{"compound": "Y5Al2Zn9Pd3", "space_group": "R3m", "method": "ML-r2SCAN", "optical reflectivity R at 450 nm [%]": 50.8}
{"compound": "Mg2GaAsN4", "space_group": "Pmn21", "method": "ML-r2SCAN", "vib. free energy (1000 K) [meV/atom]": -149}
{"compound": "PrY2HfB12PtN", "space_group": "P4mm", "method": "ML-r2SCAN", "DOS at the Fermi level [per eV per atom]": 0.165}
{"compound": "Sr2Pt5Ge3", "space_group": "Ibam", "method": "ML-r2SCAN", "lowest unscreened intraband plasma energy over electric-field directions [eV]": 2.48}